Estimates for ideal, clean interfaces

surrogate r2SCAN+rVV10 run on Pm-3m Cu3Au(110) on I-42d CuInSe2(101) (remark: this method failed a lab check: work of separation) finished: work of separation = 1.4 J/m²